Ga0.52Zn0.45Sn0.03O1.29 glass | ML-r2SCAN+rVV10 (remark: a learned potential made the glass) | ⟨CN_cation⟩: 4.40
amorphous Pb83Sb17 oxide | ML-r2SCAN+rVV10 (remark: a learned potential made the glass) | ⟨CN_cation⟩: 4.41
hafnium zirconium oxynitride glass (Zr/(Hf+Zr) = 0.47, N/(N+O) = 0.33) | ML-r2SCAN+rVV10 (remark: a learned potential made the glass) | ⟨CN_cation⟩: 6.11
amorphous Fe87Pb13 oxide | ML-r2SCAN+rVV10 (remark: a learned potential made the glass) | ⟨CN_cation⟩: 5.09